## orthorhombic HoNi5Si2ThZn (space group Cmm2, #35)
ML-r2SCAN results
reflectance (633 nm): 54.8 %

## trigonal As3Ca2IrMg2 (space group P3m1, #156)
ML-r2SCAN results
states at the Fermi level: 0.414 per eV per atom

## rhombohedral S3Sb2 (space group R-3m, #166)
ML-r2SCAN+rVV10 results
estimated gap slope with log volume: 4.60 eV

## orthorhombic O2Sc3Zn3 (space group Cmcm, #63)
ML-r2SCAN results
volume: 14.7 Å³/atom

## AgCuIn2Te4 (space group I-4)
ML-r2SCAN+rVV10 results
vibrational free energy (600 K): -232 meV/atom

## Zr2VCuMo9 (space group R3m)
ML-r2SCAN results
resistivity times mean free path along worst axis: 15.2 ×10⁻¹⁶ Ω m²

## CuScAlO4 (space group P2/c), at 300 K
ML-r2SCAN results
median speed (heat carriers): 4.01 km/s

## SrRh4Ge2 (space group P3m1)
ML-r2SCAN results
resistivity times mean free path along worst axis: 33.1 ×10⁻¹⁶ Ω m²